Calculated results with some random noise added

cubic Sc2O3 in Ia-3, interstitial H | approximate DFT-HSE06 | charge-state transition level (+1/-1) referenced to the VBM 3.57 eV
β-Ga2O3 in C2/m, Be on Ga's site next to N on O's site | approximate DFT-HSE06 (remark: Be_Ga–N_O(+2) has rearranged away from the named sites; the host may rearrange around Be_Ga–N_O(+2); the host may rearrange around Be_Ga–N_O(+3)) | charge-state transition level (+3/+2) referenced to the VBM 1.57 eV
wurtzite AlN in P63mc, Be on Al's site next to a vacancy of Al | approximate DFT-HSE06 (remark: Be_Al–v_Al can rearrange into a lower defect) | charge-state transition level (0/-1) referenced to the VBM 1.55 eV
2H-WSe2 in P63/mmc, Nb on W's site next to a vacancy of W | approximate DFT-HSE06 (remark: at or just beyond a band edge in HSE06) | charge-state transition level (+1/0) referenced to the VBM -0.52 eV
monoclinic HfO2 in P21/c, Al on Hf's site next to Ti on Hf's site | approximate DFT-HSE06 (remark: the host may rearrange around Al_Hf–Ti_Hf(+1)) | charge-state transition level (+1/0) referenced to the VBM 0.94 eV
3C-CSi, hydrogen-boron pair (H_i–B_C) | approximate DFT-HSE06 | charge-state transition level (+1/0) referenced to the VBM 0.25 eV
wurtzite BeO in P63mc, vacancy of Be next to a vacancy of O | approximate DFT-HSE06 | charge-state transition level (0/-1) referenced to the VBM 5.39 eV
bixbyite In2O3, nitrogen-molybdenum pair (N_O–Mo_In) | approximate DFT-HSE06 (remark: the host may rearrange around Mo_In–N_O(+7); Mo_In–N_O(+7) may not be converged; the host may rearrange around Mo_In–N_O(+4)) | charge-state transition level (+7/+4) referenced to the VBM 0.38 eV
zinc-blende GaP in F-43m, vacancy of Ga next to a vacancy of P | approximate DFT-HSE06 (remark: the host may rearrange around v_Ga–v_P(-4)) | charge-state transition level (-3/-4) referenced to the VBM 2.39 eV
wurtzite GaN in P63mc, vacancy-carbon pair (V_N–C_Ga) | approximate DFT-HSE06 (remark: C_Ga–v_N can rearrange into a lower defect) | charge-state transition level (+4/+2) referenced to the VBM 0.45 eV
corundum (Al2O3), vacancy-silicon pair (V_O–Si_Al) | approximate DFT-HSE06 (remark: Si_Al–v_O can rearrange into a lower defect) | charge-state transition level (-1/-2) referenced to the VBM 6.76 eV
O4SiZr in I41/amd, vacancy-vacancy pair (V_O–V_O) | approximate DFT-HSE06 | charge-state transition level (0/-2) referenced to the VBM 5.81 eV
HfZrO4 in Pc, Ti on Hf's site next to Y on Hf's site, an ordered alloy | approximate DFT-HSE06 (remark: the host may rearrange around Ti_Hf–Y_Hf(+1)) | charge-state transition level (+1/0) referenced to the VBM 0.74 eV
HfSiO4 in I41/amd, vacancy of O next to a vacancy of O | approximate DFT-HSE06 | charge-state transition level (+1/0) referenced to the VBM 4.05 eV
monoclinic ZrO2 in P21/c, La on Zr's site next to a vacancy of O | approximate DFT-HSE06 | charge-state transition level (+2/+1) referenced to the VBM 0.18 eV
low quartz (O2Si), vacancy-germanium pair (V_O–Ge_Si) | approximate DFT-HSE06 (remark: Ge_Si–v_O(+2) may not be converged) | charge-state transition level (+2/0) referenced to the VBM 2.15 eV
C in Fd-3m, vacancy-boron pair (V_C–B_C) | approximate DFT-HSE06 (remark: B_C–v_C(-3) may not be converged) | charge-state transition level (-2/-3) referenced to the VBM 5.01 eV
beta-Si3N4 in P63/m, B on Si's site next to O on N's site | approximate DFT-HSE06 | charge-state transition level (0/-2) referenced to the VBM 5.51 eV
alpha-quartz GeO2, vacancy-phosphorus pair (V_O–P_Ge) | approximate DFT-HSE06 (remark: P_Ge–v_O(0) is lower with its parts further apart) | charge-state transition level (+1/0) referenced to the VBM 4.98 eV
cubic O3Y2, vacancy-silicon pair (V_Y–Si_Y) | approximate DFT-HSE06 (remark: the host may rearrange around Si_Y–v_Y(+1)) | charge-state transition level (+1/-2) referenced to the VBM 1.8 eV
sinoite (N2OSi2), hydrogen-vacancy pair (H_i–V_Si) | approximate DFT-HSE06 (remark: v_Si–H_i(-3) may not be converged) | charge-state transition level (-2/-3) referenced to the VBM 3.19 eV
2H-WS2 in P63/mmc, vacancy of S next to a vacancy of W | approximate DFT-HSE06 (remark: a lower state of v_S–v_W(-1) may be missing) | charge-state transition level (0/-1) referenced to the VBM 0.37 eV
hexagonal La2O3 in P-3m1, vacancy-fluorine pair (V_O–F_O) | approximate DFT-HSE06 | charge-state transition level (+3/+2) referenced to the VBM 3.16 eV
diamond cubic Si in Fd-3m, Pt on Si's site | approximate DFT-HSE06 | charge-state transition level (+2/+1) referenced to the VBM -0.35 eV
Cu2O in Pn-3m, Na on Cu's site next to Zn on Cu's site | approximate DFT-HSE06 | charge-state transition level (+1/0) referenced to the VBM 1.66 eV
anatase (O2Ti), nitrogen-nitrogen pair (N_O–N_O) | approximate DFT-HSE06 (remark: a level of N_O–N_O may be missing) | charge-state transition level (+2/-2) referenced to the VBM 3.26 eV
c-AsB, arsenic-arsenic pair (As_B–As_B) | approximate DFT-HSE06 | charge-state transition level (+2/+1) referenced to the VBM 0.84 eV
zinc-blende AsGa in F-43m, sulfur-copper pair (S_As–Cu_Ga) | approximate DFT-HSE06 | charge-state transition level (0/-1) referenced to the VBM 0.13 eV
zincite (OZn), vacancy-sodium pair (V_Zn–Na_Zn) | approximate DFT-HSE06 | charge-state transition level (-2/-3) referenced to the VBM 1.85 eV